ML estimates for materials that may not exist (not first-principles results).

crystal & symmetry & system & functional & result \\
\hline
Yb2Pt3Se3 & R3m & (10-14) surface & ML-DFT (r2SCAN) & r²SCAN adsorption energy of F -1.1 eV \\
Ba2Rh3SiSn4 & P-4m2 & - & ML-DFT (r2SCAN) & Drude plasma energy ħΩ_p 3.8 eV \\